monoclinic In$_6$Ba$_6$Sb$_7$P$_3$ (P2$_1$, No. 4), In vacancy ($\mathrm{V_{In}}$) diffusion, ion charge: 2, path: the easiest; ML-HSE06 on a learned potential's paths; E$_{mig}$ 1.1 eV
tetragonal EuOCl (P4/nmm, No. 129), Cl vacancy ($\mathrm{V_{Cl}}$) diffusion, path: the easiest; ML-r²SCAN+rVV10 on a learned potential's paths; E$_{mig}$ 0.6 eV
orthorhombic Cu$_3$PS$_4$ (Pmn2$_1$, No. 31), Cu interstitial migration, ion charge: 1, path: the easiest; ML-r²SCAN on a learned potential's paths; E$_{mig}$ 0.2 eV
hexagonal V (P6/mmm, No. 191), vanadium vacancy ($\mathrm{Vac_{V}}$) diffusion, path: the easiest; ML-r²SCAN on a learned potential's paths; E$_{mig}$ 0.4 eV
rhombohedral TlVO$_9$S$_2$ (R3, No. 146), O vacancy ($\mathrm{Vac_{O}}$) diffusion, ion charge: 2, path: the easiest; ML-HSE06 on a learned potential's paths; E$_{mig}$ 0.7 eV
monoclinic CrScK$_2$S$_4$ (P2/m, No. 10), Cr vacancy ($\mathrm{V_{Cr}}$) diffusion, ion charge: 2, path: the easiest; ML-r²SCAN+rVV10 on a learned potential's paths; E$_{mig}$ 1.9 eV
triclinic Ta$_2$Cu$_3$O$_8$ (P-1, No. 2), Ta vacancy ($\mathrm{V_{Ta}}$) diffusion, ion charge: 3, path: the easiest; ML-r²SCAN on a learned potential's paths; E$_{mig}$ 2.6 eV
tetragonal Bi$_2$Mg$_3$ (P4$_2$/nmc, No. 137), Bi vacancy ($\mathrm{V_{Bi}}$) diffusion, ion charge: 2, path: the easiest; ML-r²SCAN on a learned potential's paths; E$_{mig}$ 1.2 eV
monoclinic Hg$_7$HfNd$_{14}$O$_{30}$ (P2$_1$/c, No. 14), Nd vacancy ($\mathrm{V_{Nd}}$) diffusion, ion charge: 3, path: the easiest; ML-r²SCAN on a learned potential's paths; E$_{mig}$ 2.1 eV
cubic Fe (Pm-3n, No. 223), Fe vacancy ($\mathrm{V_{Fe}}$) diffusion, path: the easiest; ML-r²SCAN on a learned potential's paths; E$_{mig}$ 0.5 eV
LaSc3(BO3)4 (P21/c), Sc migration by the interstitial mechanism, charge: 2, path: the easiest; ML-HSE06 on a learned potential's paths; E$_{mig}$ 1.5 eV
MgGeAs2 (I-42d), Mg migration by the interstitial mechanism, charge: 2, path: the easiest; ML-r²SCAN on a learned potential's paths; E$_{mig}$ 0.4 eV
orthorhombic Ta$_2$CaO$_6$ (Pbcn, No. 60), Ca vacancy ($\mathrm{V_{Ca}}$) diffusion, ion charge: 2, path: the easiest; ML-r²SCAN on a learned potential's paths; E$_{mig}$ 1.8 eV
MoSi2 (P6222), Si migration by the vacancy mechanism, path: the easiest; ML-r²SCAN on a learned potential's paths; E$_{mig}$ 0.4 eV
tetragonal Tb$_2$YSiGe$_2$Ru$_2$ (P4/nmm, No. 129), Ru interstitial migration, path: the easiest; ML-r²SCAN on a learned potential's paths; E$_{mig}$ 1.0 eV
hexagonal U$_2$AsSe (P6$_3$/mmc, No. 194), Se vacancy ($\mathrm{V_{Se}}$) diffusion, path: the easiest; ML-r²SCAN on a learned potential's paths; E$_{mig}$ 2.2 eV